These calculated values have been blurred a little, so none is exact

zircon-type HfSiO4, nearest-neighbour configuration of a single B atom replacing Si and B occupying one Si site | approximate HSE06 | binding energy of the complex formed via B_Si(-1) + B_Si(-1) → B_Si–B_Si(-2): 0.01 eV
cuprite Cu2O, vacancy left by a missing Cu atom adjacent to the O vacancy | approximate HSE06 | energy gain upon v_Cu(-1) + v_O(0) → v_Cu–v_O(-1): -0.21 eV
silicon, Bi on Si's site next to Te on Si's site | approximate HSE06 | pair binding energy at total charge +3: -1.3 eV
cubic CdTe, Cl on Te's site next to a vacancy of Cd | approximate HSE06 | energy gain upon Cl_Te(+1) + v_Cd(0) → Cl_Te–v_Cd(+1): 0.12 eV